Machine-learning estimates, not calculations

[ML-HSE06] 4H-silicon carbide, Cl_C-Sc_Si complex (remark: shallow levels aren't counted): trap level E_t − E_v (0/-1) = 2.84 eV
[ML-estimated HSE06] monoclinic hafnium oxide in #14, Lu_Hf-Mg_Hf complex: pairing energy (isolated defects minus complex) for Lu_Hf^{×} + Mg_Hf^{•} → (Lu_Hf–Mg_Hf)^{•} = 0.76 eV